Estimates for ideal, clean interfaces

- P63/mmc Ti2GaC(0001) on Pm-3m TbZn(110): surrogate r2SCAN+rVV10 interfacial work of separation 3.3 J/m2
- film of K(110) on orthorhombic perovskite-structured SrSnO3(001): surrogate r2SCAN+rVV10 (remark: this method failed a lab check: a work of adhesion's change between two substrates) interfacial work of separation 1.4 J/m2
- Pnma NiSi(111) on P4/mmm CuAu(001): surrogate r2SCAN+rVV10 interfacial work of separation 3.6 J/m2
- film of Al(111) on InSe(0001) [P63/mmc]: surrogate r2SCAN+rVV10 (remark: this method failed a lab check: work of separation) interfacial work of separation 0.4 J/m2